| Compound | Space group | Case | Method | Remark | Result |
|---|---|---|---|---|---|
| GeO2 (germanium dioxide) | P6_322, hexagonal | F-on-O substitution | ML-HSE | further charges may be stable | ε(+/0) − Ev 3.94 eV |
| amorphous Ti0.5B0.35Zr0.15O1.825 | - | - | ML-r²SCAN+rVV10 | a learned potential made the glass | elastic modulus 98 GPa |
| junction between InSb0.1875As0.8125 and In0.25Al0.75As0.5625Sb0.4375, coherently strained to (001)-oriented InAs | - | - | ML-HSE06+SOC | this method failed a lab check | conduction band offset of In0.25Al0.75As0.5625Sb0.4375 with respect to InAs0.8125Sb0.1875 1.11 eV |
| Ca4ZnTe5 | I4/mmm, tetragonal | - | ML-r²SCAN and r²SCAN+rVV10 | - | ε∞ 7.17 |
| Rh2Hf3O9 | C2/c | - | ML-r²SCAN | - | effective mass (holes) 4.1 m_0 |
| PdTe2Se4I2 | P-1 | - | ML-r²SCAN+rVV10 | - | effective mass (holes) 0.85 m_0 |
| junction between Ge0.8125Si0.1875 and In0.3125Al0.25Ga0.4375P, coherently strained to (001)-oriented GaAs | - | - | ML-HSE06+SOC | this method failed a lab check | valence band offset of Si0.1875Ge0.8125 with respect to In0.3125Al0.25Ga0.4375P 0.97 eV |
| ZrSc10NbNi12 | Cmmm | - | ML-r²SCAN | - | plasma frequency 4.73 eV |
| BaSi2SnGe2As6 | R3m, rhombohedral | - | ML-r²SCAN+rVV10, without spin-orbit coupling, averaged at 300 K, over all directions | - | average effective mass of holes 0.43 m_0 |
| NbRh5P | P4/mmm, tetragonal | one rhodium and one niobium atom with their lattice sites swapped, charge: 0 | ML-r²SCAN | - | E_f (close antisite pair) 2.02 eV |
| Mn3Ga22Ni9C2 | Cm | - | ML-r²SCAN | - | estimated E_gap 0.00 eV |
| Li2ZnSnTe2Se2 | P2_1/m, monoclinic | - | ML-r²SCAN | - | ε∞ 6.38 |
| ThAl9Cu3Ni2Pd3 | R3m, rhombohedral | - | ML-r²SCAN | - | plasma frequency 4.59 eV |
| Ca2Lu3NbGe7O22 | P4/nmm, tetragonal | - | ML-r²SCAN | - | shear modulus of elasticity 78 GPa |
| Ni6RuPt5(100) surface | Immm, orthorhombic | - | ML-r²SCAN | - | E_vac − EF 4.97 eV |
| Ca7SnAs5Br(101) surface | I-4, tetragonal | - | ML-r²SCAN | - | VBM depth below vacuum 3.75 eV |
| Co5IrAl6 | C2/c, monoclinic | - | ML-r²SCAN | - | formation energy -0.60 eV/atom |
| cubic Ni3Si (100) on cubic Ba2MgWO6 (100) | - | - | ML-r²SCAN+rVV10 | this method failed a lab check | work of separation per unit area 2.20 J m⁻² |
| amorphous Sc0.35Si0.34Al0.17Y0.14O1.67 | - | - | ML-HSE | a learned potential made the glass | estimated band gap (tail states included) 5.55 eV |
| Sr4Bi5As2 | P2/m | (102) surface | ML-r²SCAN+rVV10 | - | specific surface energy 0.52 J m⁻² |
| a-Nb0.9Ti0.1O2.45/4H-SiC | - | - | ML-r²SCAN with hybrid band edges | a learned potential made the glass; this method failed a lab check | ΔEc (barrier for electrons) -0.20 eV |
| tetragonal Ga2AsP (100) [zincblende (110)] covered by cubic Xe (110) | - | - | ML-r²SCAN+rVV10 with HSE06 band edges | - | valence band offset of Xe with respect to Ga2AsP -3.07 eV |
| Y2Ge3Te6 | C2/m | Te migration by the vacancy mechanism, charge: 1, path: the easiest | ML-HSE06 on a learned potential's paths | - | diffusion barrier 1.32 eV |
| amorphous Ge0.15Sb0.1P0.1Te0.65 | - | - | ML-r²SCAN+rVV10 | a learned potential made the glass | gravimetric density 5.42 g cm⁻³ |
| LaBiNiGeO6(11-23) surface | R3, rhombohedral | from the bulk band edges | ML-HSE | - | VBM depth below vacuum 6.66 eV |
| NaTa0.25Sb0.75O3/YGa0.75Lu0.25O3 on PrScO3(001) | - | - | an ML model of a dielectric-dependent hybrid+SOC | this method failed a lab check | valence band offset of NaTa0.25Sb0.75O3 with respect to YGa0.75Lu0.25O3 -0.57 eV |
| amorphous Si0.59Mg0.26Sc0.15O1.665 | - | - | an ML model of a learned potential | - | specific mass 2.62 g cm⁻³ |
| LaCuS2 | P2_1/c, monoclinic | - | ML-HSE | - | estimated E_gap 2.17 eV |
| Mg2Ga2PdRh | P4/mbm | neutral Mg vacancy, Mg-rich | ML-r²SCAN | - | E_f 1.41 eV |
| Dy6MgSc2HfS14 | Pm, monoclinic | - | ML-r²SCAN+rVV10 | 4f levels left out | estimated E_gap 0.00 eV |
| Be3HgSe4 | P-43m | - | ML-r²SCAN and r²SCAN+rVV10 | - | ε∞ 6.64 |
| amorphous TiAlOxNy (Ti:Al = 97:3, O:N = 74:26) | - | - | ML-r²SCAN+rVV10 | a learned potential made the glass | gravimetric density 4.08 g cm⁻³ |